# Properties predicted by machine learning for real and hypothetical materials

Within ML-r2SCAN, Ba2ZrSe4 in P21/c (at 300 K) is found to have a lattice contribution to the thermal conductivity of 0.51 W/m-K. Within ML-r2SCAN, Ba3Co2Si6Se3N6 in Cmm2 (at 300 K) is found to have a lattice contribution to the thermal conductivity of 2.98 W/m-K. Within ML-r2SCAN, Ra2Ac2B2OsO12 in P21 (T = 300 K) is found to have a lattice contribution to the thermal conductivity of 1.02 W/m-K. Within ML-r2SCAN, InAgSn3Te4S4 in P21 (T = 300 K) is found to have a lattice contribution to the thermal conductivity of 0.67 W/m-K. Within ML-r2SCAN+rVV10, Fr3RbDy4S8 in P63/mmc (at 300 K) is found to have a lattice contribution to the thermal conductivity of 2.49 W/m-K. Within ML-r2SCAN+U, CuZn2F6 in Pnnm (T = 300 K) is found to have a lattice contribution to the thermal conductivity of 3.60 W/m-K. Within ML-r2SCAN, KRb7Se8O24F8 in P-1 (T = 300 K) is found to have a lattice contribution to the thermal conductivity of 0.48 W/m-K. CoMnWO6 in P-31c (T = 300 K) was studied in ML-r2SCAN+U, where its lattice contribution to the thermal conductivity equals 6.9 W/m-K. ErYO2(SeO4) in I41cd (T = 300 K) was studied in ML-r2SCAN, where its lattice contribution to the thermal conductivity equals 4.2 W/m-K. Ba2Ni(AlO3)2 in R-3m (T = 300 K) was studied in ML-r2SCAN, where its lattice contribution to the thermal conductivity equals 3.09 W/m-K. Within ML-r2SCAN, LiPaNpO6 in P-31c (T = 300 K) is found to have a lattice contribution to the thermal conductivity of 4.2 W/m-K. Within ML-r2SCAN+rVV10, Ca2CdBiSb in Cmc21 (T = 300 K) is found to have a lattice contribution to the thermal conductivity of 0.97 W/m-K. KDyTe2 in R-3m (T = 300 K) was studied in ML-r2SCAN+rVV10, where its lattice contribution to the thermal conductivity equals 3.15 W/m-K. Within ML-r2SCAN, Na2Ru7Se8S8 in P3112 (T = 300 K) is found to have a lattice contribution to the thermal conductivity of 2.89 W/m-K. Within ML-r2SCAN+rVV10, CaSr2S3 in Immm (T = 300 K) is found to have a lattice contribution to the thermal conductivity of 8.5 W/m-K. Y2SnS5 in Pbam (T = 300 K) was studied in ML-r2SCAN, where its lattice contribution to the thermal conductivity equals 3.7 W/m-K. Within ML-r2SCAN+U, Ba4CoNbO8 in Cmmm (T = 300 K) is found to have a lattice contribution to the thermal conductivity of 4.7 W/m-K. Ca2BeGe2O7 in P-421m (T = 300 K) was studied in ML-r2SCAN, where its lattice contribution to the thermal conductivity equals 1.97 W/m-K. Within ML-r2SCAN+U, nickel hexafluorosilicate in R-3 (T = 300 K) is found to have a lattice contribution to the thermal conductivity of 9.8 W/m-K. Within ML-r2SCAN, Co3TiTe4 in P-43m (T = 300 K) is found to have a lattice contribution to the thermal conductivity of 4.8 W/m-K. Within ML-r2SCAN, TlIn3Ge4Te4O24 in C2/c (T = 300 K) is found to have a lattice contribution to the thermal conductivity of 2.40 W/m-K. Within ML-r2SCAN+U, Ba3Sc2O6 in I4/mmm (at 300 K) is found to have a lattice contribution to the thermal conductivity of 4.3 W/m-K. Within ML-r2SCAN+U, Ca2MgF6 in Cmce (T = 300 K) is found to have a lattice contribution to the thermal conductivity of 4.4 W/m-K. MgScOP in Pmc21 (at 300 K) was studied in ML-r2SCAN, where its lattice contribution to the thermal conductivity equals 9.2 W/m-K.